Surrogate-model predictions

With ML-r2SCAN+rVV10, we obtain for a Mo (100)/Ta (110) junction a work of separation of 4.9 J/m².

Calculations on I4/mmm WSi2(001) on P4132 Mo3Al2C(100) with ML-r2SCAN+rVV10 yield a work of separation of 4 J/m².

With ML-r2SCAN+rVV10, we obtain for a Ti3Al (0001)/Cu (110) junction a work of separation of 3.8 J/m².

Calculations on a NiO (100)/CaCl2 (010) junction with ML-r2SCAN+rVV10 yield a work of separation of 0.4 J/m².

Calculations on a TiAl3 (001)/BaSe3 (001) junction with ML-r2SCAN+rVV10 (remark: this method failed a lab check: work of separation) yield a work of separation of 2.2 J/m².

With ML-r2SCAN+rVV10, we obtain for a Co2MnSi (110)/Ca3WO6 (010) junction (remark: this method failed a lab check: work of separation) a work of separation of 1.4 J/m².

Calculations on a FeAl3Si2 (001)/TbAs (100) junction with ML-r2SCAN+rVV10 yield a work of separation of 1.9 J/m².

With ML-r2SCAN+rVV10, we obtain for a Cu2CdGeTe4 (001)/NaCl (100) junction a work of separation of 0.2 J/m².

With ML-r2SCAN+rVV10, we obtain for P63/mmc La(0001) on Pnma ThS2(001) (remark: this method failed a lab check: work of separation) a work of separation of 1.7 J/m².

Calculations on I4/mcm Fe2B(101) on P63/mmc ScTe(10-10) with ML-r2SCAN+rVV10 yield a work of separation of 1.4 J/m².

Calculations on a WC (10-11)/Cd (10-11) junction with ML-r2SCAN+rVV10 yield a work of separation of 2.4 J/m².

With ML-r2SCAN+rVV10, we obtain for a ZrRu (110)/Ta2N (0001) junction a work of separation of 4.7 J/m².

Calculations on a LaRh2 (110)/YF3 (010) junction with ML-r2SCAN+rVV10 (remark: this method failed a lab check: work of separation) yield a work of separation of 0.7 J/m².

With ML-r2SCAN+rVV10, we obtain for a Ba4Sb2O (001)/CaO (100) junction a work of separation of 0.5 J/m².

Calculations on Pnma ZrGe(001) on Immm Sr2PdO3(001) with ML-r2SCAN+rVV10 (remark: this method failed a lab check: work of separation) yield a work of separation of 1.7 J/m².

Calculations on a Nb2B3 (010)/Mo2GaC (0001) junction with ML-r2SCAN+rVV10 yield a work of separation of 4.9 J/m².

Calculations on Rh (001) on a Pt-terminated PtCoO2 (0001) (delafossite type) substrate with ML-r2SCAN+rVV10 (remark: this method has passed no lab check, and failed one on pairs that react) yield a work of separation of 5.5 J/m².

With ML-r2SCAN+rVV10, we obtain for a CoAl (100)/Cu3Sn (001) junction a work of separation of 4.1 J/m².

Calculations on a Ta3Al2C (100)/Sr4P2O (001) junction with ML-r2SCAN+rVV10 (remark: this method failed a lab check: work of separation) yield a work of separation of 2 J/m².

Calculations on a Co2Al9 (001)/Lu (0001) junction with ML-r2SCAN+rVV10 yield a work of separation of 3.2 J/m².

Calculations on TiN (001) on a Ga2O3 (100) (β-gallia structure) substrate with ML-r2SCAN+rVV10 (remark: this method failed a lab check: a work of adhesion's change between two substrates) yield a work of separation of 0.8 J/m².

With ML-r2SCAN+rVV10, we obtain for a FeF2 (110)/ZnO (10-10) junction a work of separation of 1.1 J/m².

With ML-r2SCAN+rVV10, we obtain for a BaNb2O6 (010)/BaCu4S3 (010) junction a work of separation of 0.7 J/m².

Calculations on a Cd (0001)/CaTiO3 (100) junction with ML-r2SCAN+rVV10 (remark: this method failed a lab check: work of separation) yield a work of separation of 0.6 J/m².

With ML-r2SCAN+rVV10, we obtain for a Ta3N5 (001)/ZnF2 (101) junction a work of separation of 1.2 J/m².

With ML-r2SCAN+rVV10, we obtain for a hexagonal La (0001)/Sn (100) junction a work of separation of 2.2 J/m².

With ML-r2SCAN+rVV10, we obtain for Fm-3m Al(111) on Pm-3m ErMg(100) a work of separation of 2.5 J/m².

With ML-r2SCAN+rVV10, we obtain for a LaH2 (111)/MgBr2 (0001) junction (remark: this method failed a lab check: work of separation) a work of separation of 0.4 J/m².

Calculations on a NbTe4 (100)/Ni2In3 (01-11) junction with ML-r2SCAN+rVV10 yield a work of separation of 1 J/m².

With ML-r2SCAN+rVV10, we obtain for a Ca3SiO (110)/Xe (111) junction a work of separation of 0.2 J/m².

With ML-r2SCAN+rVV10, we obtain for Pcca BiGaO3(100) on Pna21 MgSiN2(010) a work of separation of 2 J/m².

With ML-r2SCAN+rVV10, we obtain for La (111) on a MoO2 (−101) (tugarinovite type) substrate (remark: this method has passed no lab check, and failed one on pairs that react) a work of separation of 3.2 J/m².